Compound; Space group; Case; Method; Remark; Result
trigonal strontium scandium nickel oxide Sr7Sc3Ni3O11; P-31m, No. 162; (2-1-12) facet; ML-DFT (PBEsol); -; surface energy 0.8 J/m2
BiTiSbO6; P-31c; (0001) surface, from the bulk band edges; ML-HSE06 hybrid DFT; -; ionization potential 5.7 eV
hexagonal potassium calcium oxide K6CaO4; P6_3mc, No. 186; (10-10) facet, from the bulk band edges; ML-HSE06 hybrid DFT; -; ionization potential 2.5 eV
tetragonal GdBi2O4Br; P4/mmm, No. 123; -; ML-r²SCAN+rVV10; -; shear modulus 43 GPa
amorphous B1Te1.29N0.14 on 4H-SiC; -; -; ML-r²SCAN with hybrid band edges; "a learned potential made the glass; this method failed a lab check"; electron barrier 0.8 eV
monoclinic Sr4CaMgMo2O12; Cm, No. 8; -; ML-HSE06 hybrid DFT; -; static dielectric constant 30
Sb(0001) on MoB(110) (α-MoB structure); -; -; ML-r²SCAN+rVV10; this method failed a lab check; work of separation 1.3 J/m²
GaSb–Al0.4375Ga0.5625As0.25Sb0.75 heterointerface, pseudomorphic on In0.25Ga0.75Sb(110); -; -; ML-HSE06+SOC; this method failed a lab check; hole barrier from the first layer into the second 0.2 eV